ML-r2SCAN gives Ti3Ta13Hg4 in No. 25 a R at λ = 550 nm of 54.2 %. ML-r²SCAN+U+rVV10 shifted to the HSE06 gap predicts that LiMgVO4 in No. 148 has an estimated optical absorption onset relative to E_g of 0.045 eV.